β-Al₀.₂₅In₀.₅Ga₁.₂₅O₃/β-(InₓGa₁₋ₓ)₂O₃ (x = 0.125) heterostructure, pseudomorphic on β-Al₀.₇₅Ga₁.₂₅O₃(001); an ML model of a dielectric-dependent hybrid + spin-orbit coupling (remark: this method failed a lab check); electron barrier from the first layer into the second 0.07 eV
KTaO₃/BaTiₓGe₁₋ₓO₃ (x = 0.5) heterostructure, pseudomorphic on LaAlO₃(001); an ML model of a dielectric-dependent hybrid + spin-orbit coupling (remark: this method failed a lab check); electron barrier from the first layer into the second 1.06 eV